Estimates, from a fitted model

Columns: ML-estimated characteristic Debye temperature [kelvins]; ML-estimated bulk modulus [GPa]
Cd2Fe2Mg3S3Te4 = 208 44.8
LaSn3Pd = 212 77
Au0.53La0.47Ag3 = 194 86
Zn3As1.9Sb0.1 = 265 64
PrSePt = 218 99
Cd2PtO4 = 313 171
ZrTa = 164 128
TaFe1.23Te2.9Se0.1 = 181 36.8
SbS = 202 26.8
hexagonal LaCuBi (P63/mmc, no. 194) = 228 63
CeHf2Mn2C = 281 115
BiGeSe3 = 185 39.1
hexagonal SiC0.96Sb0.04 (P63mc, no. 186) = 999 199
Sb4S13Pb7 = 176 30.7
GeSbPt = 311 141
Pt2ScSi = 301 186
NiTiIn = 333 128
Al3InSn2S8 = 257 30.2
FeCu2Se2 = 236 64
Pd0.92Fe0.08S = 270 114
Dy2Cr2Si3 = 382 110
Rb3SeBr7 = 130 13.3
cubic Pd2MoGa (Fm-3m, no. 225) = 261 185
Mo0.82Re0.18 = 422 285
EuPt5As3 = 196 140
ZrCd = 261 89
LuAgSb = 214 72
B4Rh4Ca = 481 213
Mo5N0.57B2.43 = 537 313
V0.12Nb0.88 = 270 166
Mg6Zn2Sb2Pb2O15 = 461 137
SrPd2H9 = 290 32.8